Estimates for ideal, clean interfaces

crystal  theory  remark  work of separation per unit area [J/m2]
CuTe(001) [Pmmn] grown on ZnSiN₂(120) [Pna2₁]  estimated r2SCAN+rVV10  this method failed a lab check: work of separation  0.4
AlTi₄N₃(0001) [P6₃/mmc] grown on ZrH₂(112) [I4/mmm]  estimated r2SCAN+rVV10  -  2.89
HfO₂(001) [P4₂/nmc] grown on SrCO₃(101) [Pnma]  estimated r2SCAN+rVV10  -  0.89
Ba₅Nb₄O₁₅(0001) [P3̄m1] grown on Rb₂Se(111) [Fm3̄m]  estimated r2SCAN+rVV10  -  0.9